Estimated by a model fitted to DFT

- Ni<sub>3</sub>S<sub>2</sub>(10-11) on top of CuAu<sub>3</sub>(111): ML-predicted r2SCAN+rVV10 ideal work of separation 1.45 J/m^2
- HfN(100) on top of HfSiS(001): ML-predicted r2SCAN+rVV10 ideal work of separation 1.42 J/m^2
- Ag(100) on top of LaMg<sub>2</sub>(100): ML-predicted r2SCAN+rVV10 ideal work of separation 1.83 J/m^2
- Al(100) on top of OsAl<sub>2</sub>(001): ML-predicted r2SCAN+rVV10 (remark: this method failed a lab check: work of separation) ideal work of separation 2.13 J/m^2
- PtTe(0001) on top of Mo(110): ML-predicted r2SCAN+rVV10 ideal work of separation 2.31 J/m^2
- CoSn<sub>2</sub>(110) on top of YCu<sub>5</sub>(11-21): ML-predicted r2SCAN+rVV10 ideal work of separation 2.51 J/m^2
- VB<sub>2</sub>(10-11) on top of rhombohedral Al<sub>2</sub>O<sub>3</sub>(0001): ML-predicted r2SCAN+rVV10 (remark: this method failed a lab check: work of separation) ideal work of separation 1.04 J/m^2
- ScVO<sub>4</sub>(100) on top of AlSb(110): ML-predicted r2SCAN+rVV10 ideal work of separation 0.99 J/m^2
- P42/mnm IrO2(110) on Cmcm TaB(010): ML-predicted r2SCAN+rVV10 ideal work of separation 5.26 J/m^2
- HfH<sub>2</sub>(101) on top of K<sub>3</sub>As(0001): ML-predicted r2SCAN+rVV10 (remark: this method failed a lab check: work of separation) ideal work of separation 0.45 J/m^2
- I4/mcm Hf2Ge(211) on Pm-3m MgAu(110): ML-predicted r2SCAN+rVV10 ideal work of separation 2.46 J/m^2
- Ba<sub>2</sub>Nb<sub>5</sub>O<sub>9</sub>(001) on top of monoclinic Ga<sub>2</sub>O<sub>3</sub>(100): ML-predicted r2SCAN+rVV10 (remark: this method failed a lab check: work of separation) ideal work of separation 1.65 J/m^2